{"formula": "Nb", "case": "dilute Ag dopant", "xc": "ML-r²SCAN", "solution energy E_sol (elemental solute reference) [eV]": 0.70}
{"formula": "Re2TaW3", "sg": "Pmma, #51", "case": "(111) surface", "xc": "ML-RPBE", "E_ad of Cl using RPBE [eV]": -1.84}
{"formula": "Au15Cu2NbSn2", "sg": "Pm, #6", "xc": "ML-HSE06", "estimated energy band gap [eV]": 0.00}
{"formula": "F20Sb2Sr7", "sg": "C2/m, #12", "xc": "ML-r²SCAN", "electronic part of the relative permittivity (ε_el)": 2.44}
{"formula": "amorphous Al52Sr32Ge16 oxide", "xc": "ML-r²SCAN", "remark": "a learned potential made the glass", "formation energy per atom (ΔE_f) [eV/atom]": -3.01}
{"formula": "orthorhombic lanthanum yttrium oxide (110) on a tetragonal copper gallium diselenide (101) substrate", "xc": "ML-r2SCAN+rVV10 with HSE06 band edges", "band offset VBM(LaYO3) − VBM(CuGaSe2) [eV]": -2.09}
{"formula": "Co5Fe3O24P6", "sg": "R32, #155", "xc": "ML-r2SCAN+U", "conduction-band effective mass [m₀]": 34}
{"formula": "glassy Si-Al-Y-O (cation ratio Si:Al:Y = 38:35:27)", "xc": "an ML model of a learned potential", "volumetric mass density [g/cm^3]": 3.32}
{"formula": "N4Si2Zr", "sg": "P21, #4", "case": "antisite nitrogen on the silicon sublattice, in the growth that favours it most", "xc": "ML-r2SCAN with HSE06 band edges", "remark": "further charges may be stable", "E_form (E_F at midgap) [eV]": 7.60}
{"formula": "Na3RhF6", "sg": "R-3", "xc": "ML-r²SCAN", "hole effective mass m_h* [m₀]": 30.3}
{"formula": "AsCd2P3Si2", "sg": "C2, #5", "case": "uranium on the cadmium site", "xc": "ML-HSE06", "remark": "further charges may be stable", "E(0/+) - E_VBM [eV]": 1.44}
{"formula": "Ga3Mo2S7", "sg": "P-6", "xc": "ML-HSE06", "estimated energy band gap [eV]": 1.89}